Ca5MnO6 (C2/m), at 300 K / ML-r2SCAN+U / isotope-pure lattice thermal conductivity (LTC) 5.6 W/mK
RbGaSi7Ge2 (P21/m), temperature: 300 / ML-r2SCAN / isotope-pure κ<sub>ph</sub> at T = 300 K, averaged over directions (BTE, r2SCAN) 8.5 W/mK
rhombohedral Ra<sub>2</sub>TeS (R-3m), at 300 K / ML-r2SCAN / isotope-pure lattice thermal conductivity (LTC) 2.76 W/mK
cubic Gd<sub>2</sub>W<sub>3</sub>O<sub>12</sub> (Ia-3d) / ML-r2SCAN / isotope-pure κ<sub>ph</sub> at T = 300 K, averaged over directions (BTE, r2SCAN) 1.26 W/mK